Crystal; Symmetry; Method; Real dielectric function ε1(633 nm)
LaAl11Pt; C2/m, #12; ML-r2SCAN; -26.8
Hf6Tl9Cu2Si3Hg2; Cm, #8; ML-r2SCAN; -1.2
HfCo9Cu2; P4/mmm, #123; ML-r2SCAN; -8.5
TlCrSe2; R3m, #160; ML-r2SCAN; 13.1
Al8Ni5Ge5Rh4; R-3m, #166; ML-r2SCAN; 0.6
Sc4As2S3; Cm; ML-r2SCAN+rVV10; 10.7
Tb9UGa24Co5Ag9; P63mc, #186; ML-r2SCAN; 1.7
Zn3Ni5; P4/mmm; ML-r2SCAN; -9.8
Mg23AlZnGe2; R3m; ML-r2SCAN; -31.2
Si6Bi2SbPd24; Pnma; ML-r2SCAN; -3.4
Pt5GaAs; P-6, #174; ML-r2SCAN; 3.5
Ca7Mg3N2; Cmmm, #65; ML-r2SCAN; 0.7
Cu2RhAg2; I4/mmm; ML-r2SCAN; -13.2
PtCr2; Fd-3m; ML-r2SCAN; 5.9
La2Ag4Sn3; Fmmm, #69; ML-r2SCAN; -3.8
Y3S4; C2/m, #12; ML-r2SCAN; 2.2
SrFeP2; Imm2, #44; ML-r2SCAN; 7.4
Y3Rh2O4; C2/m, #12; ML-r2SCAN; 4.4
Sc2RuIrGa4; Amm2, #38; ML-r2SCAN; -2.0
Nb6Ni3IrRh11; P21/c, #14; ML-r2SCAN; 8.2
Ti9Zn3Si4Ir6Rh14; P-4m2, #115; ML-r2SCAN; 15.0
Ti2BiTe; Pbcm; ML-r2SCAN+rVV10; 6.0
WFe2Se; Fm-3m, #225; ML-r2SCAN; 9.0
Cu2Te5; Cmmm, #65; ML-r2SCAN; -13.4
TaMnC2; Amm2, #38; ML-r2SCAN; 9.8
CaPtCoAs2; I-4m2; ML-r2SCAN; 1.4
Pd2Cd3; P4132; ML-r2SCAN; -8.6
V7Co2Ge7PdRh35; C2/m, #12; ML-r2SCAN; -10.7
ZrPt2B; P6222; ML-r2SCAN; 9.7
Sc2Ag2Cu; Immm, #71; ML-r2SCAN; -6.0
Y9MgGa8Ni11; Imm2, #44; ML-r2SCAN; -2.5
YAg11Al; C2/m, #12; ML-r2SCAN; -15.9